A (01-15) slab of Re5MoZr3 in R-3, #148 was studied in ML-r²SCAN, where its γ_surf equals 3.02 J/m².

TaZrAgSrO6 in R3, #146 was studied in ML-r²SCAN, where its formation energy equals -2.94 eV/atom.

A (001) slab of ordered Mg0.75Zn0.25Se in Pmn21, #31 was studied in an ML model of the study of adsorption in HSE06 (starting from r²SCAN's structures), where its OH adsorption energy (HSE06) equals 1.10 eV.

W2Ni3Sc14Y21S25 in Cmcm, #63 was studied in ML-r²SCAN+rVV10, where its estimated band gap equals 0.00 eV.